Machine-learning estimates, not calculations

compound, method, remark, work of separation [J m-2]
α-Al(111)/trigonal Ni₂In₃(10-10), ML-estimated r2SCAN+rVV10, -, 2.38
tetragonal AgGaSe₂(110)/monoclinic As₂S₃(010), ML-estimated r2SCAN+rVV10, -, 0.27
rhombohedral NdAlO₃(11-20)/orthorhombic Sc₂Se₃(001), ML-estimated r2SCAN+rVV10, -, 1.13
orthorhombic Ta₅B₆(010)/γ-Li₃PO₄(100), ML-estimated r2SCAN+rVV10, this method failed a lab check: work of separation, 0.77
cubic LaMg₂(111)/hexagonal Pd₂Si(10-10), ML-estimated r2SCAN+rVV10, -, 3.06
cubic BaS(100)/tetragonal LaOF(001), ML-estimated r2SCAN+rVV10, -, 0.69
Pnma SrCO3(101) on Pna21 CdP2(010), ML-estimated r2SCAN+rVV10, -, 0.55
Ni(111) on Pd₂Si(11−21), ML-estimated r2SCAN+rVV10, "this method has passed no lab check, and failed one on pairs that react", 3.61
Zr(0001) on Ti2N(110) (anti-rutile structure), ML-estimated r2SCAN+rVV10, "this method has passed no lab check, and failed one on pairs that react", 3.52
Cu3Au(111) on InTaO4(010) (wolframite structure), ML-estimated r2SCAN+rVV10, this method failed a lab check: a work of adhesion's change between two substrates, 1.37
orthorhombic ScGe₂(001)/orthorhombic AlGaN₂(010) [wurtzite (10-10)], ML-estimated r2SCAN+rVV10, this method failed a lab check: work of separation, 1.76
AlB2-type YSi₂(10-11)/WC-type MoP(10-11), ML-estimated r2SCAN+rVV10, -, 2.56
orthorhombic Ca₃SiO(100)/cubic CdTe(110), ML-estimated r2SCAN+rVV10, -, 1.28
hexagonal Ti(0001)/orthorhombic BaH₂(100), ML-estimated r2SCAN+rVV10, this method failed a lab check: work of separation, 1.87
tetragonal YB₄(100)/1T-PtTe₂(0001), ML-estimated r2SCAN+rVV10, -, 1.5
cubic Ca(111)/TaN(10-10) (P-6m2), ML-estimated r2SCAN+rVV10, -, 2.19
Sb(0001) on BeAl₂O₄(100), ML-estimated r2SCAN+rVV10, this method failed a lab check: a work of adhesion's change between two substrates, 0.56
monoclinic ZrTe₃(001)/hexagonal Ti(10-10), ML-estimated r2SCAN+rVV10, -, 2.43
monoclinic Pt₅Se₄(001)/trigonal Sc₂C(01-11), ML-estimated r2SCAN+rVV10, -, 2.23
ilmenite-type CaSnO₃(01-12)/cubic CsF(110), ML-estimated r2SCAN+rVV10, -, 0.8
rock-salt KH(110)/cubic KZnF₃(100), ML-estimated r2SCAN+rVV10, -, 1.57
Pm-3m HoTl(100) on P63/mmc ZrNi3(0001), ML-estimated r2SCAN+rVV10, -, 3.33
CsCl-type NdCd(110)/rhombohedral LaAlO₃(10-14), ML-estimated r2SCAN+rVV10, this method failed a lab check: work of separation, 1.78
cubic TiIr₃(110)/hexagonal LaSeF(10-10), ML-estimated r2SCAN+rVV10, this method failed a lab check: work of separation, 1.09
Pm-3m Cu3Au(110) on Cmce P(010), ML-estimated r2SCAN+rVV10, this method failed a lab check: work of separation, 1.59
rhombohedral LiPb(10-11)/monoclinic LuNbO₄(110), ML-estimated r2SCAN+rVV10, this method failed a lab check: work of separation, 1.38
orthorhombic YGe₃(010)/cubic TiNiSn(110), ML-estimated r2SCAN+rVV10, this method failed a lab check: work of separation, 2.86
proustite Ag₃AsS₃(11-20)/cubic Ge(100), ML-estimated r2SCAN+rVV10, -, 1.14
P-6m2 WC(10-10) on I4/mmm TiH2(101), ML-estimated r2SCAN+rVV10, -, 3.64
Pt(111) on HfGeO₄(001), ML-estimated r2SCAN+rVV10, this method failed a lab check: a work of adhesion's change between two substrates, 1.06
D022 NbGa₃(001)/tetragonal SrTiN₂(001), ML-estimated r2SCAN+rVV10, this method failed a lab check: work of separation, 1.69
anti-ThCr2Si2-type La₂BiO₂(101)/tetragonal Sr₂Nb₅O₉(001), ML-estimated r2SCAN+rVV10, -, 0.97